Estimates, from a fitted model

Columns: ML-estimated formation enthalpy [eV/atom]; ML-estimated thermal conductivity [W/m·K]; ML-estimated highest phonon frequency [THz]
Eu3BO6: -3.31 4.0 28.2
NaHoTl2Cl6: -1.90 0.48 7.83
Sr2PdF7: -3.13 1.7 17.4
Sn2CO3: -1.30 2.8 38.0
Si7Te2H18S3: -0.08 2.9 75.3
La0.2Ce0.8O1.885: -3.80 6.5 16.1
MgAs0.9P0.1O5.5H4 (No. 2): -1.63 2.1 90.7
NaBrO2F2: -1.10 1.1 23.1
ZnNi5: -0.13 80 8.88
Tm2GeS2Cl6: -1.91 0.9 12.6
CoTeBr9: -0.42 0.74 8.32
ZrSb: -0.90 10 6.81
Si2Rh: -0.50 42 10.4
MnBr3: -0.98 1.2 7.11
V4Co5: -0.16 13 9.68
ZrAgSN: -1.16 2.3 17.0